Learned estimates of DFT results for materials that may not exist (not first-principles results):

ML-r2SCAN predicts that Si₃SrTa (space group I4mm, no. 107) (remark: without LO-TO splitting) has a top zone-centre optical mode of 373 1/cm.
ML-r2SCAN gives Mo₈O₃₂SiZr₃ (space group C2, no. 5) (remark: without LO-TO splitting) a top zone-centre optical mode of 1042 1/cm.
ML-r²SCAN+rVV10 predicts that InK₅Se₄ (space group P2₁/c, no. 14) (remark: without LO-TO splitting) has a top zone-centre optical mode of 214 1/cm.
ML-r2SCAN predicts that CSnTi₂ (space group P6₃/mmc, no. 194) (remark: without LO-TO splitting) has a top zone-centre optical mode of 626 1/cm.